Machine-learning estimates, not calculations

When Hf5Al3N(10-11)/AlTaO4(010) is calculated with surrogate r²SCAN+rVV10 (remark: this method failed a lab check: work of separation), the ideal work of separation (W_sep) is 1.99 J/m^2.
We ran surrogate r²SCAN+rVV10 on Ba3V2O8(0001)/InGaO3(0001) and found that its ideal work of separation (W_sep) is 0.49 J/m^2.
We ran surrogate r²SCAN+rVV10 on Cmc21 Rb2Se3(010) on Amm2 BaTiO3(100) and found that its ideal work of separation (W_sep) is 0.75 J/m^2.
When P-421c Pd4S(001) on Pnma SrGd2O4(001) is calculated with surrogate r²SCAN+rVV10 (remark: this method failed a lab check: work of separation), the ideal work of separation (W_sep) is 1.47 J/m^2.
We ran surrogate r²SCAN+rVV10 on Pt(110)/CaHCl(001) (remark: this method failed a lab check: work of separation) and found that its ideal work of separation (W_sep) is 0.68 J/m^2.
We ran surrogate r²SCAN+rVV10 on bcc W(110)/Cu3NbSe4(100) (remark: this method failed a lab check: work of separation) and found that its ideal work of separation (W_sep) is 1.77 J/m^2.
When HfRu(100)/WB(001) is calculated with surrogate r²SCAN+rVV10, the ideal work of separation (W_sep) is 5.6 J/m^2.
When I4/mmm Mn2Au(001) on Pm-3m PdCu3(100) is calculated with surrogate r²SCAN+rVV10, the ideal work of separation (W_sep) is 2.96 J/m^2.
We ran surrogate r²SCAN+rVV10 on P4/nmm AgLaOS(001) on I4/mmm SnF4(001) and found that its ideal work of separation (W_sep) is 0.47 J/m^2.
When ZrTe3(10-1)/LuS(100) is calculated with surrogate r²SCAN+rVV10, the ideal work of separation (W_sep) is 1.55 J/m^2.
When CoSi(110)/Ta4AlC3(0001) is calculated with surrogate r²SCAN+rVV10, the ideal work of separation (W_sep) is 4.05 J/m^2.
When C2/c GdNbO4(010) on F-43m TiPtSn(110) is calculated with surrogate r²SCAN+rVV10, the ideal work of separation (W_sep) is 1.23 J/m^2.
When TmTl(100)/HfB2(11-20) is calculated with surrogate r²SCAN+rVV10, the ideal work of separation (W_sep) is 3.47 J/m^2.
When Pm-3m NiAl(110) on I-42d CuPN2(110) is calculated with surrogate r²SCAN+rVV10 (remark: this method failed a lab check: work of separation), the ideal work of separation (W_sep) is 2.66 J/m^2.
When Y2C(0001)/RuTe2(111) is calculated with surrogate r²SCAN+rVV10 (remark: this method failed a lab check: work of separation), the ideal work of separation (W_sep) is 2.66 J/m^2.
When TmTl(110)/CuBSe2(103) is calculated with surrogate r²SCAN+rVV10 (remark: this method failed a lab check: work of separation), the ideal work of separation (W_sep) is 1.66 J/m^2.